Surrogate-model predictions

{"compound": "Nb(110) [Im-3m]/MnPt(110) [P4/mmm] junction", "method": "ML-estimated r2SCAN+rVV10", "work of interfacial separation [J/m^2]": 4.3}
{"compound": "Gd2BiO2(103) [I4/mmm]/Pt(110) [Fm-3m] junction", "method": "ML-estimated r2SCAN+rVV10", "work of interfacial separation [J/m^2]": 2.8}
{"compound": "TiW(111) [Fd-3m] [bcc (111)]/HfMo2(100) [Fd-3m] junction", "method": "ML-estimated r2SCAN+rVV10", "work of interfacial separation [J/m^2]": 5.3}
{"compound": "La2BiO2(103) [I4/mmm]/PtIn2(110) [Fm-3m] junction", "method": "ML-estimated r2SCAN+rVV10", "work of interfacial separation [J/m^2]": 1.1}
{"compound": "Sr2In2O5(100) [Ima2]/SrF2(110) [Fm-3m] junction", "method": "ML-estimated r2SCAN+rVV10", "work of interfacial separation [J/m^2]": 0.9}
{"compound": "BaMoO3(100) [Pm-3m]/ThNi2(0001) [P6/mmm] junction", "method": "ML-estimated r2SCAN+rVV10", "work of interfacial separation [J/m^2]": 2.9}
{"compound": "TiB(210) (FeB type)/Be(0001) interface", "method": "ML-estimated r2SCAN+rVV10", "remark": "this method has passed no lab check, and failed one on pairs that react", "work of separation (WoS) [J/m^2]": 3.6}
{"compound": "NbSb2(20-1) [C2/m]/Nb3Au(100) [Pm-3n] junction", "method": "ML-estimated r2SCAN+rVV10", "work of interfacial separation [J/m^2]": 2.8}
{"compound": "BaMoO3(111) [Pm-3m]/MoN(11-20) [P6_3mc] junction", "method": "ML-estimated r2SCAN+rVV10", "work of interfacial separation [J/m^2]": 3.9}
{"compound": "Ti5Te4(100) [I4/m]/Sr3GeO(100) [Pnma] junction", "method": "ML-estimated r2SCAN+rVV10", "remark": "this method failed a lab check: work of separation", "work of interfacial separation [J/m^2]": 0.7}
{"compound": "PtSi(011) [Pnma]/Nb3S4(11-20) [P6_3/m] junction", "method": "ML-estimated r2SCAN+rVV10", "work of interfacial separation [J/m^2]": 1.2}
{"compound": "Y3Ge5(011) [Fdd2]/CeO2(110) [Fm-3m] junction", "method": "ML-estimated r2SCAN+rVV10", "remark": "this method failed a lab check: work of separation", "work of interfacial separation [J/m^2]": 1.9}
{"compound": "Ag(111) on BeO(10−10) (wurtzite structure)", "method": "ML-estimated r2SCAN+rVV10", "remark": "this method failed a lab check: a work of adhesion's change between two substrates", "work of separation (WoS) [J/m^2]": 0.6}
{"compound": "GeO2(0001) (quartz structure)/La(001) interface", "method": "ML-estimated r2SCAN+rVV10", "remark": "this method failed a lab check: a work of adhesion's change between two substrates", "work of separation (WoS) [J/m^2]": 2.2}
{"compound": "NbSb2(20-1) [C2/m]/NbIr(100) [P4/mmm] junction", "method": "ML-estimated r2SCAN+rVV10", "work of interfacial separation [J/m^2]": 3}
{"compound": "Ti(0001) [P6_3/mmc]/TiTc(100) [Pm-3m] junction", "method": "ML-estimated r2SCAN+rVV10", "work of interfacial separation [J/m^2]": 5.8}
{"compound": "V(100) [Im-3m]/HgCdTe2(100) [P-4m2] [zincblende (110)] junction", "method": "ML-estimated r2SCAN+rVV10", "remark": "this method failed a lab check: work of separation", "work of interfacial separation [J/m^2]": 2.2}
{"compound": "Im-3m Nb(110) on Fm-3m Au(111)", "method": "ML-estimated r2SCAN+rVV10", "work of interfacial separation [J/m^2]": 3.8}
{"compound": "Ru(10-10) [P6_3/mmc]/RbLaS2(10-11) [R-3m] junction", "method": "ML-estimated r2SCAN+rVV10", "remark": "this method failed a lab check: work of separation", "work of interfacial separation [J/m^2]": 1.6}
{"compound": "Ac(111) [Fm-3m]/PtSn(10-10) [P6_3/mmc] junction", "method": "ML-estimated r2SCAN+rVV10", "work of interfacial separation [J/m^2]": 2.3}
{"compound": "Nb2C(01−11) (anti-CdI2 type)/Na(110) interface", "method": "ML-estimated r2SCAN+rVV10", "remark": "this method has passed no lab check, and failed one on pairs that react", "work of separation (WoS) [J/m^2]": 1.2}
{"compound": "SrH2(011) [Pnma]/GaPO4(0001) [P3_121] junction", "method": "ML-estimated r2SCAN+rVV10", "work of interfacial separation [J/m^2]": 1.9}
{"compound": "Im-3m Li(100) on Fm-3m BaO(100)", "method": "ML-estimated r2SCAN+rVV10", "remark": "this method failed a lab check: work of separation", "work of interfacial separation [J/m^2]": 0.9}
{"compound": "SrO(100) [Fm-3m]/Gd3NbO7(010) [Cmcm] junction", "method": "ML-estimated r2SCAN+rVV10", "work of interfacial separation [J/m^2]": 0.9}
{"compound": "RbAlF4(100) [P4/mbm]/GdNbO4(110) [C2/c] junction", "method": "ML-estimated r2SCAN+rVV10", "work of interfacial separation [J/m^2]": 1.1}
{"compound": "I-43d Cu15Si4(110) on F-43m HoAuSn(110)", "method": "ML-estimated r2SCAN+rVV10", "remark": "this method failed a lab check: work of separation", "work of interfacial separation [J/m^2]": 2.5}
{"compound": "Cu2CdSnTe4(101) [I-42m]/GaN(11-20) [P6_3mc] junction", "method": "ML-estimated r2SCAN+rVV10", "work of interfacial separation [J/m^2]": 0.8}
{"compound": "ZrSi(010) [Cmcm]/KYS2(10-11) [R-3m] junction", "method": "ML-estimated r2SCAN+rVV10", "remark": "this method failed a lab check: work of separation", "work of interfacial separation [J/m^2]": 0.6}
{"compound": "V3Ge(100) [Pm-3n]/Na3OCl(100) [Pm-3m] junction", "method": "ML-estimated r2SCAN+rVV10", "remark": "this method failed a lab check: work of separation", "work of interfacial separation [J/m^2]": 1.9}
{"compound": "BaSnF6(10-10) [R-3]/LaN(100) [Fm-3m] junction", "method": "ML-estimated r2SCAN+rVV10", "work of interfacial separation [J/m^2]": 1.1}
{"compound": "InAs(100) [F-43m]/CuPN2(101) [I-42d] junction", "method": "ML-estimated r2SCAN+rVV10", "work of interfacial separation [J/m^2]": 1.8}
{"compound": "PtGe(001) [Pnma]/ZrB12(100) [Fm-3m] junction", "method": "ML-estimated r2SCAN+rVV10", "work of interfacial separation [J/m^2]": 2.5}